Estimated by a model fitted to DFT

4H-SiC (space group P63mc), Ag on C's site next to Ge on C's site by ML-predicted hybrid DFT (HSE06) => E_bind (isolated defects minus complex) for (Ag_C-Ge_C)••• formed from Ag_C•• + Ge_C• 0.08 eV
monoclinic hafnia (space group P2₁/c), Nb_Hf-Liᵢ pair by ML-hybrid DFT (HSE06) (remark: shallow levels aren't counted) => (+2/+1) thermodynamic transition level below the conduction band edge 2.21 eV